Estimates, from a fitted model

# ML-estimated room-temperature thermal conductivity [W m⁻¹ K⁻¹]; ML-estimated volume per atom [Å³ per atom]; ML-estimated melting temperature [K]; ML-estimated Debye temperature [K]; ML-estimated heat of formation [eV atom⁻¹]
KInTe3Se3O14 1.11, 15.85, 906, 246, -1.22
Ca2Mn3As2O2 2.89, 16.40, 1561, 299, -1.62
Zn3InSb3 2.63, 26.5, 853, 228, -0.12
AlO 22.5, 12.22, 1923, 656, -2.82
CeNiBi 2.34, 24.2, 1492, 228, -0.76
RbSe 0.84, 39.7, 883, 150, -1.09
Mg0.1152Be0.04Zn0.84Cd0.0048Se 3.68, 22.8, 1561, 272, -0.93
TbGaSe3 1.02, 25.1, 1307, 226, -1.45
Pr2BeMg2P2As2 1.99, 21.7, 1626, 332, -1.08
Ca1.008Mg0.984Fe0.005Mn0.003C1.95Si0.05O6 5.4, 10.61, 1300, 580, -2.41
K2SnTe2.95S0.05 (Cmce, no. 64) 0.59, 37.3, 852, 136, -0.79
SrS3 1.80, 22.6, 1068, 286, -1.27
LaSSeO 2.24, 21.6, 1258, 252, -2.20
Yb3Bi5O12 2.02, 15.37, 1608, 282, -2.29
LiNbGa3Gd3O12 1.93, 12.25, 1761, 436, -2.98
Cd0.1Mn0.9Te 1.61, 26.9, 1295, 183, -0.53
Ho2Y2Lu2Si6O21 4.05, 12.78, 2133, 500, -3.57
NdMg2TaO6 2.79, 11.78, 2150, 485, -3.33
CsLaSe2 1.46, 35.8, 1608, 188, -2.03
TaMnN4 9.6, 10.88, 1670, 479, -0.53
Sc0.48Gd1.52Si2O7 2.76, 12.43, 1928, 507, -3.55
ErFe3Ga4O12 4.48, 10.35, 1626, 557, -2.23
K2Ca2(TeO4)3 2.39, 14.49, 1475, 411, -1.91
Yb2Ru2S7 3.56, 18.26, 1485, 304, -1.21
Ca0.49Ba0.51F2 3.32, 16.45, 1455, 350, -4.23
Ag3SnAs7 0.96, 22.3, 844, 227, -0.02
Hf3Mn3Sb4 5.2, 20.2, 1674, 261, -0.48
ZnCo2Se3 3.59, 19.35, 1282, 254, -0.48
Cu0.612Li0.068Ag0.3InTe2 1.39, 30.5, 986, 179, -0.34
Na3GaAs2 (P21/c) 1.63, 24.2, 993, 252, -0.54
DyKTe2 1.88, 35.1, 1588, 186, -1.58
CaMg11Sb2As6 2.31, 23.7, 1499, 316, -0.76